Formula, Symmetry, Method, Shear modulus [GPa]
calcium yttrium nitride (Ca3Y3N5), P-1, ML-r²SCAN, 60
Mg2Ta3Nb6V3Sn2, P6_3/mmc, ML-r²SCAN, 58
intermetallic ZrRhCu2, I4/mmm, ML-r²SCAN, 54
intermetallic Y3Ta2Co6, I4/mmm, ML-r²SCAN, 53
lanthanum aluminum germanide (La2AlGe), P6/mmm, ML-r²SCAN, 36.3
SbF4, Fdd2, ML-r²SCAN, 11.0
platinum mercury carbide (Pt3HgC2), P6_3/mmc, ML-r²SCAN, 44.7
YSc2SbO, P4/mmm, ML-r²SCAN, 37.5
NaSr7GdMg7O16, Pm, ML-r²SCAN, 67
Ga12Co3SiO24, P1, ML-r2SCAN+U, 83
Y5Ca4Zn, P4/mmm, ML-r²SCAN, 18.9
Ba2VO3(PO4), C2/m, ML-r²SCAN, 20.1
intermetallic Mg2Pd3Ga2, C2/m, ML-r²SCAN, 34.8
intermetallic LaEu2Au3, P2_1/m, ML-r²SCAN, 17.7
C10H12CdN4O4, P-1, ML-r2SCAN+rVV10, 7.3
Ca5Ge2N6, C2/m, ML-r²SCAN, 44.8
yttrium samarium sulfide (Y5SmS5), C2/m, ML-r²SCAN, 47.8
TlBi2O4Cl, P-1, ML-r2SCAN+U, 23.9
Sc8Ti7Ge8Ru, Cc, ML-r²SCAN, 67
Mg2AlCoPt6, P-1, ML-r²SCAN, 68
CeInAsO, P4/nmm, ML-r²SCAN, 28.2
TaNbGe, P-62m, ML-r²SCAN, 91
intermetallic Cu13Fe2, P-1, ML-r²SCAN, 53
Cu2InCl6, Pnnm, ML-r²SCAN, 8.5